These calculated values have been blurred a little, so none is exact

approximate HSE06 gives the nearest-neighbour pair of the La-on-Zr substitution and substitutional Al on the Si site in zircon, ZrSiO4 an energy of the -1/-2 transition above the valence band top of 1.44 eV.

approximate HSE06 gives the O vacancy beside substitutional N on the O sublattice in hafnon, HfSiO4 (remark: the host may rearrange around N_O–v_O(+6); N_O–v_O(+6) may not be converged) a +6/+3 charge-state transition energy above the VBM of 0.45 eV.

approximate HSE06 gives an Al atom occupying a B site paired with substitutional Mg on the B sublattice in h-BN (remark: Al_B–Mg_B(+1) has rearranged away from the named sites; Al_B–Mg_B(0) has rearranged away from the named sites) a (+1/0) level measured from the valence band maximum of 0.93 eV.

approximate HSE06 predicts that Ca on Al's site next to interstitial Cu in α-Al2O3 (R-3c) has a ε(+1/0) referenced to the valence band edge of 3.23 eV.

approximate HSE06 gives a C_S substitution next to a F_S substitution in 2H-MoS2 a transition level above valence band (-1/-2) of 1.27 eV.

approximate HSE06 gives the Be_Al-V_Al complex in wurtzite AlN (remark: Be_Al–v_Al can rearrange into a lower defect) a -2/-3 ionization level above the VBM of 2.7 eV.

approximate HSE06 gives a nearest-neighbor pair of Si substituting for Hf and a C atom occupying an O site in HfZrO4 (Pc) (an ordered alloy) (remark: the host may rearrange around C_O–Si_Hf(+6); C_O–Si_Hf(+6) may not be converged) a ε(+6/+4) above the valence band maximum of 2.06 eV.

approximate HSE06 gives C on N's site next to Si on N's site in beta-Si3N4 (P63/m) (remark: the host may rearrange around C_N–Si_N(+4); C_N–Si_N(+4) may not be converged; the host may rearrange around C_N–Si_N(+2)) a transition level above valence band (+4/+2) of 0.04 eV.